These calculated values have been blurred a little, so none is exact

Task: estimate the approximate HSE result for a defect pair of substitutional Ga on the Al site and substitutional Ge on the Al site in alpha-Al2O3 (space group R-3c, no. 167).
Answer: E_bind (positive if bound) for neutral defects 0.22 eV

Q: What does approximate HSE give for In on Si's site next to Sn on Si's site in diamond cubic Si (space group Fd-3m)?
A: The E_bind (positive if bound) for neutral defects is 0.07 eV.

Task: estimate the approximate HSE result for Mg on Ga's site next to interstitial Li in wurtzite GaN (space group P63mc).
Answer: E_bind (positive if bound) for Mg_Ga′ + Li_i^{•} -> (Mg_Ga-Li_i)^{×} 0.36 eV

Q: What does approximate HSE give for Ga on Si's site next to Ge on Si's site in 4H-SiC (space group P63mc)?
A: The E_bind (positive if bound) for Fermi energy at the valence band edge is -0.21 eV.

Task: estimate the approximate HSE result for a defect pair of substitutional Mo on the In site and a F interstitial in bixbyite In2O3 (space group Ia-3, no. 206) (remark: F_i can rearrange into a lower defect).
Answer: E_bind (positive if bound) for Mo_In^{••} + F_i′ -> (Mo_In-F_i)^{•} 1.14 eV

Q: What does approximate HSE give for a defect pair of substitutional C on the Si site and a F interstitial in zinc-blende Si0.5Ge0.5 (space group F-43m, no. 216) (an ordered alloy) (remark: the host may rearrange around C_Si–F_i(0); C_Si(0) can rearrange into a lower defect; F_i can rearrange into a lower defect)?
A: The E_bind (positive if bound) for neutral defects is 0.32 eV.

Q: What does approximate HSE give for a defect pair of a H interstitial and interstitial O in monoclinic Ga2O3?
A: The E_bind (positive if bound) for H_i^{•} + O_i′′ -> (H_i-O_i)′ is 1.5 eV.